Surrogate-model predictions

With estimated r2SCAN+rVV10, we obtain for hexagonal Ru (10$\bar{1}$0) on top of rock-salt NbN (100) an ideal work of separation of 3.78 J m⁻².

Calculations on cubic Co$_3$O$_4$ (110) on top of cubic Si (110) with estimated r2SCAN+rVV10 yield an ideal work of separation of 3.31 J m⁻².